Machine-learning estimates, not calculations

Within surrogate hybrid DFT (HSE06), an arsenic–lanthanum defect pair (As_N–La_B) in h-BN is found to have a binding energy E_b (Fermi energy at the valence band edge, positive = bound) of 1.86 eV.

Within surrogate hybrid DFT (HSE06), a beryllium–fluorine defect pair (Be_Hf–F_i) in m-HfO2 is found to have a binding energy E_b ((Be_Hf–F_i)^- formed from Be_Hf^0 + F_i^-, positive = bound) of 1.98 eV.

A cadmium–gallium defect pair (Cd_Mg–Ga_Mg) in rock-salt MgO was studied in surrogate hybrid DFT (HSE06), where its binding energy E_b ((Cd_Mg–Ga_Mg)^+ formed from Cd_Mg^0 + Ga_Mg^+, positive = bound) equals 0.06 eV.

A titanium–fluorine defect pair (Ti_Sn–F_i) in rutile SnO2 [P4_2/mnm, no. 136] was studied in surrogate hybrid DFT (HSE06), where its binding energy E_b (neutral defects, positive = bound) equals 0.55 eV.

A chlorine–yttrium defect pair (Cl_S–Y_W) in 2H-WS2 was studied in surrogate hybrid DFT (HSE06), where its binding energy E_b (neutral defects, positive = bound) equals 2.12 eV.

Within surrogate hybrid DFT (HSE06), a magnesium–carbon defect pair (Mg_Al–C_i) in theta-Al2O3 is found to have a binding energy E_b ((Mg_Al–C_i)^+ formed from Mg_Al^- + C_i^2+, positive = bound) of 1.52 eV.

A nitrogen–oxygen defect pair (N_O–O_i) in bromellite (BeO) was studied in ML-hybrid DFT (HSE06), where its binding energy E_b ((N_O–O_i)^- formed from N_O^- + O_i^0, positive = bound) equals 1.23 eV.

Within ML-predicted hybrid DFT (HSE06), a barium–magnesium defect pair (Ba_Zr–Mg_Hf) in ordered Hf0.5Zr0.5O2 [Pc, no. 7] (modeled as an ordered alloy) is found to have a binding energy E_b (neutral defects, positive = bound) of 1.85 eV.

A defect pair of gallium on the zirconium site and a vanadium interstitial in monoclinic ZrO2 was studied in ML-predicted hybrid DFT (HSE06), where its binding energy E_b ((Ga_Zr–vanadium_i)^3+ formed from Ga_Zr^0 + vanadium_i^3+, positive = bound) equals 0.93 eV.

Within ML-hybrid DFT (HSE06), a zinc–copper defect pair (Zn_Ga–Cu_i) in β-Ga2O3 is found to have a binding energy E_b ((Zn_Ga–Cu_i)^+ formed from Zn_Ga^- + Cu_i^2+, positive = bound) of 1.23 eV.

Within ML-estimated hybrid DFT (HSE06), a strontium–lithium defect pair (Sr_In–Li_i) in InGaZnO4 [P2/m, no. 10] (modeled as an ordered alloy) is found to have a binding energy E_b (neutral defects, positive = bound) of 2.98 eV.

Within ML-predicted hybrid DFT (HSE06), Ag on Ga's site next to Ca on Ga's site in wurtzite GaN [P63mc] is found to have a binding energy E_b ((Ag_Ga–Ca_Ga)^2- formed from Ag_Ga^- + Ca_Ga^-, positive = bound) of -0.18 eV.